Please note that all values here are machine-learned estimates of the indicated method's results, not actual calculations or measurements. Some random noise has been added.

Checked the ML-r2SCAN dopant segregation energy for a single S atom replacing Si at the interface between ZrW2 and Si(111) (remark: an idealized interface) and got -2.11 eV.
The ML-r2SCAN segregation energy per dopant atom for the Cu interstitial at the junction of TiAl2 (relaxed from COD 1528043) and Si(111) (remark: an idealized interface) is about -1.43 eV.
Within the ML-r2SCAN approximation, the interfacial segregation energy for interstitial F at the junction of Pt2Ge (Fe2P type) and Si(001) (remark: an idealized interface) takes the value -1.4 eV.
For the segregation energy (final minus initial energy as the dopant leaves the semiconductor interior for the best interface site) for an interface between amorphous Sc0.9Al0.1O1.5 and Si(001) containing the Ta_i defect (remark: an idealized interface; a learned potential made the glass), the ML-r2SCAN value is about 0.10 eV.
